Predictions of a model fitted to DFT for materials that may not exist (not calculations).

When LaNa$_3$I$_6$ [P2$_1$/c] is calculated with ML-DFT-HSE06, the clamped-ion dielectric permittivity ε(∞) is 3.61.

When Rb2HgCl4 [P21/m] is calculated with ML-DFT-HSE06, the clamped-ion dielectric permittivity ε(∞) is 2.68.

We ran ML-r2SCAN and r2SCAN+rVV10 on TbRbS$_2$ [R-3m] and found that its clamped-ion dielectric permittivity ε(∞) is 4.52.

We ran ML-DFT-HSE06 on TaBiCa$_2$O$_6$ [C2/m] and found that its clamped-ion dielectric permittivity ε(∞) is 4.63.

When C16H16N4OS [P-1] is calculated with ML-DFT-HSE06, the clamped-ion dielectric permittivity ε(∞) is 3.06.

We ran ML-DFT-HSE06 on C14H15BrClN3O3 [P-1] and found that its clamped-ion dielectric permittivity ε(∞) is 2.93.

When ScAuMgO$_3$ [R-3m] is calculated with ML-DFT-HSE06, the clamped-ion dielectric permittivity ε(∞) is 5.00.

We ran ML-r2SCAN+U and PBEsol+U on CaLa2FeS5 [I4/mcm] and found that its clamped-ion dielectric permittivity ε(∞) is 10.4.

When IrTe$_7$Se$_{32}$ [P1] is calculated with ML-DFT-r2SCAN, the electronic part of the relative permittivity at the r²SCAN level is 10.6.

When AlTe$_2$As$_2$Rh [P2$_1$3] is calculated with ML-DFT-r2SCAN, the clamped-ion dielectric permittivity ε(∞) is 19.3.

When CoFe$_2$Tl$_3$LiBr$_{12}$ [Imma] is calculated with ML-r2SCAN+U+rVV10 and HSE06, the clamped-ion dielectric permittivity ε(∞) is 4.62.

When Cu$_3$Mg$_3$BaB$_2$O$_{10}$ [C2] is calculated with ML-DFT-r2SCAN, the clamped-ion dielectric permittivity ε(∞) is 3.97.

When MnNi$_7$O$_8$ [Fm-3m] is calculated with ML-DFT-r2SCAN, the clamped-ion dielectric permittivity ε(∞) is 5.82.

When NbRbSi$_3$O$_9$ [P-1] is calculated with ML-DFT-r2SCAN, the electronic part of the relative permittivity at the r²SCAN level is 2.82.

We ran ML-DFT-r2SCAN on PtHgO$_3$ [P2$_1$/c] and found that its electronic part of the relative permittivity at the r²SCAN level is 8.9.

We ran ML-DFT-HSE06 on Dy$_2$Ba$_4$AsPO$_{12}$ [P-1] and found that its clamped-ion dielectric permittivity ε(∞) is 3.62.

When BaLa4ON4 [I4/m] is calculated with ML-DFT-HSE06, the clamped-ion dielectric permittivity ε(∞) is 7.11.

When CeMnSc$_3$O$_7$ [I4mm] is calculated with ML-DFT-HSE06, the clamped-ion dielectric permittivity ε(∞) is 4.45.

We ran ML-r2SCAN+U and HSE06 on CuCo$_2$MgLi$_4$F$_{12}$ [I4$_1$/a] and found that its clamped-ion dielectric permittivity ε(∞) is 2.18.

When Cs2Ag2GeO4 [P-1] is calculated with ML-DFT-r2SCAN, the clamped-ion dielectric permittivity ε(∞) is 3.46.

When BeLi$_2$GeSe$_4$ [Pbam] is calculated with ML-DFT-r2SCAN, the clamped-ion dielectric permittivity ε(∞) is 5.40.

We ran ML-r2SCANh on CuTa$_2$LaSrSbO$_{11}$ [C2/c] and found that its clamped-ion dielectric permittivity ε(∞) is 4.18.

We ran ML-r2SCAN+rVV10 and PBEsol+U on Al$_2$CoSe$_4$ [I-42m] and found that its clamped-ion dielectric permittivity ε(∞) is 6.65.

When La$_4$K$_5$Si$_4$Se$_{16}$F [C2] is calculated with ML-DFT-HSE06, the clamped-ion dielectric permittivity ε(∞) is 4.85.

We ran ML-DFT-HSE06 on MnRbCs$_2$F$_6$ [I4/mmm] and found that its clamped-ion dielectric permittivity ε(∞) is 2.22.

We ran ML-r2SCANh on In$_2$PdGeS$_4$ [P1] and found that its clamped-ion dielectric permittivity ε(∞) is 9.0.

We ran ML-r2SCAN+U and HSE06 on Co$_2$SrF$_6$ [I-4] and found that its clamped-ion dielectric permittivity ε(∞) is 2.16.

We ran ML-DFT-r2SCAN on Sm3ReO7 [C2/m] and found that its clamped-ion dielectric permittivity ε(∞) is 5.16.

When Ti$_2$SiN$_4$ [P-42m] is calculated with ML-DFT-HSE06, the clamped-ion dielectric permittivity ε(∞) is 6.61.

When Sr2BiAsO6 [Cmc21] is calculated with ML-DFT-r2SCAN, the clamped-ion dielectric permittivity ε(∞) is 3.54.

When Lu$_2$Br$_5$Cl [Pnc2] is calculated with ML-DFT-HSE06, the clamped-ion dielectric permittivity ε(∞) is 3.16.

When Bi$_2$AgCuK$_4$ [C2/m] is calculated with ML-DFT-HSE06, the clamped-ion dielectric permittivity ε(∞) is 7.02.